| Crystal | Symmetry | Case | Method | Remark | Formation energy for EF in the middle of the band gap [eV] |
|---|---|---|---|---|---|
| SrLaAsSe | R3m | C_As defect, growth conditions giving the lowest defect formation energy | ML-r²SCAN+rVV10 with HSE06 band edges | further charges may be stable | 1.7 |
| YPdBi | F-43m | N_Bi defect, growth conditions giving the lowest defect formation energy | ML-r²SCAN with HSE06 band edges | further charges may be stable | 4.3 |
| Cd8Ga8BiP7S8 | P1 | V_Cd defect, growth conditions giving the lowest defect formation energy | ML-r²SCAN+rVV10 with HSE06 band edges | further charges may be stable | 1.2 |
| C5H6AgN3O2 | Fdd2 | V_N defect, growth conditions giving the lowest defect formation energy | ML-r²SCAN with HSE06 band edges | further charges may be stable | 2.3 |